- tetragonal CuMn2InSe4 (I-42m): ML-r2SCAN+rVV10 and HSE06 static dielectric constant ε0 9
- hexagonal BaFe2O4 (P6_1): ML-r2SCAN+U and HSE06 static dielectric constant ε0 12
- triclinic La8W7Mo5O48 (P1): ML-r2SCAN, with HSE06's ε∞ static dielectric constant ε0 9
- monoclinic Ni3Mo2O6 (C2/m): ML-r2SCAN+U and HSE06 static dielectric constant ε0 12
- monoclinic Tl2Hg3Se4 (C2/c): ML-r2SCAN and r2SCAN+rVV10 static dielectric constant ε0 30
- ferrous pseudobrookite (FeTi2O5): ML-r2SCAN static dielectric constant ε0 25
- Ce3Tm10Pb2O25 (Cmcm): ML-r2SCAN0 static dielectric constant ε0 17
- triclinic Mo2OF5 (P1): ML-r2SCAN+U and HSE06 static dielectric constant ε0 8
- monoclinic ZnSiAg2SeSO2 (C2/m): ML-r2SCAN and r2SCAN+rVV10 static dielectric constant ε0 10
- ZnSb2O4 (P42/mbc): ML-HSEsol static dielectric constant ε0 10
- monoclinic Pb5Se2I6 (C2/m): ML-r2SCAN and r2SCAN+rVV10 static dielectric constant ε0 26
- monoclinic AgSnS(AsS4) (C2/c): ML-r2SCAN static dielectric constant ε0 12